Properties predicted by machine learning for possibly hypothetical materials (not calculations).

formula	theory	remark	conduction band offset of the second layer with respect to the first layer [eV]
interface of Al0.625Ga0.375As0.3125P0.6875 with ZnSe1−xTex (x = 0.1875) on In0.375Al0.625As(001)	ML-HSE06+SOC	this method failed a lab check	0.12